Surrogate-model predictions for materials that may not exist (not first-principles results)

When monoclinic C8H11N9O5 (P21/m, #11) is calculated with ML-r2SCAN+rVV10, the hole effective mass m_p* is 7.6 mₑ.
We ran ML-r2SCAN+rVV10 on triclinic Ag1 Cl6 Os1 Rb1 (P1, #1) and found that its hole effective mass m_p* is 4.6 mₑ.